AgGa3SbAsSe2 (Pmc21) was studied in ML-hybrid DFT (HSE06), where its energy of formation equals -0.41 eV/atom.